Ca in Ir at 400 K was studied in ML-DFT (r2SCAN), where its segregation free energy at grain boundaries (ΔF_seg) equals -1.55 eV.
Sb-doped Pd at 600 K was studied in ML-DFT (r2SCAN), where its segregation free energy at grain boundaries (ΔF_seg) equals -0.36 eV.
N-doped Ru at 550 K was studied in ML-DFT (r2SCAN), where its segregation free energy at grain boundaries (ΔF_seg) equals -1.16 eV.
Ta-doped Ru at 750 K was studied in ML-DFT (r2SCAN), where its segregation free energy at grain boundaries (ΔF_seg) equals -0.25 eV.
Within ML-DFT (r2SCAN), P in hcp Co at 700 K is found to have a segregation free energy at grain boundaries (ΔF_seg) of -0.78 eV.
Ta in Ru at 400 K was studied in ML-DFT (r2SCAN), where its segregation free energy at grain boundaries (ΔF_seg) equals -0.26 eV.
Fe-doped Ag at 600 K was studied in ML-DFT (r2SCAN), where its segregation free energy at grain boundaries (ΔF_seg) equals -0.10 eV.
Cl-doped Pd at 400 K was studied in ML-DFT (r2SCAN), where its segregation free energy at grain boundaries (ΔF_seg) equals -0.91 eV.